A fitted model's guesses (not simulated directly)

We ran ML-HSE06 hybrid DFT on Al vacancy in Bi2AlO5 (Pmc21) (remark: further charges may be stable) and found that its transition level above valence band (+1/0) is 0.7 eV.

We ran ML-r2SCAN with HSE06 band edges on a V_O center in Cl2 O3 Si2 (I-42d, #122) (remark: further charges may be stable) and found that its transition level above valence band (+1/0) is 1.8 eV.

When Sc on O's site in MgO (Fm-3m) is calculated with ML-r2SCAN with HSE06 band edges (remark: further charges may be stable), the transition level above valence band (+1/0) is 4.2 eV.

When a Sc_Si center in scandium oxyorthosilicate (P-1, #2) is calculated with ML-DD-RSH-CAM (remark: further charges may be stable), the transition level above valence band (+1/0) is 1.5 eV.